compound & functional & remark & effective workfunction Φ$_{eff}$ [eV] \\
\hline
crystalline HfLu/amorphous ZrO$_2$ interface, with 2 interfacial O atoms per nm² & ML-DFT-r2SCAN & a learned potential made the glass; this method failed a lab check & 3.44 \\
crystalline Ta$_3$ScN$_4$/amorphous HfO$_2$ interface, with 7 interfacial O atoms per nm² & ML-DFT-r2SCAN & a learned potential made the glass; this method failed a lab check & 4.64 \\
crystalline TaZr/amorphous Al$_2$O$_3$ interface, with 7 interfacial O atoms per nm² & ML-DFT-r2SCAN & a learned potential made the glass; this method failed a lab check & 3.48 \\
OsZr/amorphous HfO$_2$ interface, with 4.5 interfacial O atoms per nm² & ML-DFT-r2SCAN & a learned potential made the glass; this method failed a lab check & 3.79 \\
TiY/amorphous ZrO$_2$ interface & ML-DFT-r2SCAN & a learned potential made the glass; this method failed a lab check & 3.58 \\
crystalline V$_3$Zn/amorphous HfO$_2$ interface, with 2 interfacial O atoms per nm² & ML-DFT-r2SCAN & a learned potential made the glass; this method failed a lab check & 3.83 \\
Ag3Pt on amorphous Al2O3 & ML-DFT-r2SCAN & a learned potential made the glass; this method failed a lab check & 4.34 \\
Sn$_3$W/amorphous ZrO$_2$ interface & ML-DFT-r2SCAN & a learned potential made the glass; this method failed a lab check & 4.28 \\
Ca$_3$Hf/amorphous HfO$_2$ interface & ML-DFT-r2SCAN & a learned potential made the glass; this method failed a lab check & 3.25 \\
Ca$_3$Mn/amorphous Al$_2$O$_3$ interface & ML-DFT-r2SCAN & a learned potential made the glass; this method failed a lab check & 3.29 \\
Rh$_3$Ta/amorphous HfO$_2$ interface & ML-DFT-r2SCAN & a learned potential made the glass; this method failed a lab check & 4.36 \\
Cd$_3$Pt/amorphous ZrO$_2$ interface & ML-DFT-r2SCAN & a learned potential made the glass; this method failed a lab check & 3.96 \\
crystalline Co3HfN4 on amorphous ZrO2 & ML-DFT-r2SCAN & a learned potential made the glass; this method failed a lab check & 4.00 \\
Au3Ni on amorphous ZrO2 & ML-DFT-r2SCAN & a learned potential made the glass; this method failed a lab check & 4.68 \\
largely disordered TcZr/amorphous Al$_2$O$_3$ interface & ML-DFT-r2SCAN & a learned potential made the glass; this method failed a lab check & 3.68 \\
crystalline HfAu/amorphous Al$_2$O$_3$ interface, with 2 interfacial O atoms per nm² & ML-DFT-r2SCAN & a learned potential made the glass; this method failed a lab check & 3.89 \\
Sb3Ca on amorphous HfO2 & ML-DFT-r2SCAN & a learned potential made the glass; this method failed a lab check & 3.65 \\
largely disordered HfRu/amorphous Al$_2$O$_3$ interface, with 2 interfacial O atoms per nm² & ML-DFT-r2SCAN & a learned potential made the glass; this method failed a lab check & 3.85 \\
HfIr/amorphous Al$_2$O$_3$ interface, with 4.5 interfacial O atoms per nm² & ML-DFT-r2SCAN & a learned potential made the glass; this method failed a lab check & 4.20 \\
W3Tc on amorphous HfO2 & ML-DFT-r2SCAN & a learned potential made the glass; this method failed a lab check & 3.91 \\
CaBe on amorphous SiO2 & ML-DFT-r2SCAN & a learned potential made the glass; this method failed a lab check & 2.97 \\
largely disordered RuY/amorphous Al$_2$O$_3$ interface, with 7 interfacial O atoms per nm² & ML-DFT-r2SCAN & a learned potential made the glass; this method failed a lab check & 3.36 \\
crystalline BiN on amorphous SiO2 & ML-DFT-r2SCAN & a learned potential made the glass; this method failed a lab check & 3.80 \\
crystalline W3Ag on amorphous HfO2 with 4.5 O/nm² between them & ML-DFT-r2SCAN & a learned potential made the glass; this method failed a lab check & 4.37 \\
Ir$_3$In/amorphous ZrO$_2$ interface & ML-DFT-r2SCAN & a learned potential made the glass; this method failed a lab check & 4.38 \\
CuIr/amorphous HfO$_2$ interface & ML-DFT-r2SCAN & a learned potential made the glass; this method failed a lab check & 4.37 \\
V/amorphous SiO$_2$ interface & ML-DFT-r2SCAN & a learned potential made the glass; this method failed a lab check & 3.92 \\
crystalline TiPdC2 on amorphous HfO2 & ML-DFT-r2SCAN & a learned potential made the glass; this method failed a lab check & 4.44 \\
crystalline TaVN$_2$/amorphous HfO$_2$ interface, with 4.5 interfacial O atoms per nm² & ML-DFT-r2SCAN & a learned potential made the glass; this method failed a lab check & 4.90 \\
Hf$_3$Mg/amorphous ZrO$_2$ interface & ML-DFT-r2SCAN & a learned potential made the glass; this method failed a lab check & 3.61 \\
ZrSi$_3$/amorphous SiO$_2$ interface & ML-DFT-r2SCAN & a learned potential made the glass; this method failed a lab check & 4.18 \\
Os3Ni on amorphous HfO2 & ML-DFT-r2SCAN & a learned potential made the glass; this method failed a lab check & 4.39 \\